Q: What does ML-r²SCAN+rVV10 give for Pm-3m Ca3BiN(100) on I4/mcm Zr5Si3(110) (remark: this method failed a lab check)?
A: The interfacial work of separation is 2.22 J/m^2.

Q: What does ML-r²SCAN+rVV10 give for Fm-3m NaBr(100) on Pnnm PtO2(110) (remark: this method failed a lab check)?
A: The interfacial work of separation is 0.83 J/m^2.

Task: estimate the ML-r²SCAN+rVV10 result for KMnF3(100) [Pm-3m] with a SrMg(110) [Pm-3m] overlayer (remark: this method failed a lab check).
Answer: interfacial work of separation 1.39 J/m^2

Q: What does ML-r²SCAN+rVV10 give for LiZnN(100) [F-43m] with a ZrSi2(010) [Cmcm] overlayer (remark: this method failed a lab check)?
A: The interfacial work of separation is 2.87 J/m^2.

Q: What does ML-r²SCAN+rVV10 give for P-3m1 PtS2(0001) on Fm-3m NaF(100), fit 2 (remark: this method failed a lab check)?
A: The interfacial work of separation is 0.24 J/m^2.

Task: estimate the ML-r²SCAN+rVV10 result for P-3m1 SnS2(0001) on Pm-3m CuAu3(110) (remark: this method failed a lab check).
Answer: interfacial work of separation 1.14 J/m^2

Task: estimate the ML-r²SCAN+rVV10 result for Fm-3m GeTe(111) on Cmcm TlI(001) (remark: this method failed a lab check).
Answer: interfacial work of separation 0.39 J/m^2

Task: estimate the ML-r²SCAN+rVV10 result for Ge(110) [Fd-3m] with a KYS2(0001) [R-3m] overlayer (remark: this method failed a lab check).
Answer: interfacial work of separation 0.31 J/m^2

Task: estimate the ML-r²SCAN+rVV10 result for Cmcm ZrSi2(010) on Cmc21 Si2N2O(110) (remark: this method failed a lab check).
Answer: interfacial work of separation 2.43 J/m^2

Task: estimate the ML-r²SCAN+rVV10 result for NbBO4(100) [I41/amd] with a ScAl3(110) [Pm-3m] overlayer (remark: this method failed a lab check).
Answer: interfacial work of separation 1.88 J/m^2

Task: estimate the ML-r²SCAN+rVV10 result for Pca21 CoAsS(010) on Fm-3m HfO2(111) (remark: this method failed a lab check).
Answer: interfacial work of separation 0.69 J/m^2

Task: estimate the ML-r²SCAN+rVV10 result for I41md TaP(001) on P42/mnm RuO2(100), fit 3 (remark: this method failed a lab check).
Answer: interfacial work of separation 5.49 J/m^2

Task: estimate the ML-r²SCAN+rVV10 result for AgScSe2(10-10) [P-3m1] with a LiF(100) [Fm-3m] overlayer (remark: this method failed a lab check).
Answer: interfacial work of separation 0.22 J/m^2

Q: What does ML-r²SCAN+rVV10 give for CdTe(110) [F-43m] with a Co2Si(001) [Pnma] overlayer (remark: this method failed a lab check)?
A: The interfacial work of separation is 1.50 J/m^2.

Task: estimate the ML-r²SCAN+rVV10 result for Fm-3m Cu(110) on R3m MoS2(0001) (remark: this method failed a lab check).
Answer: interfacial work of separation 1.11 J/m^2

Q: What does ML-r²SCAN+rVV10 give for Ra(100) [Im-3m] with a Pt2Ge(10-10) [P-62m] overlayer, lattice match 3 (remark: this method failed a lab check)?
A: The interfacial work of separation is 2.35 J/m^2.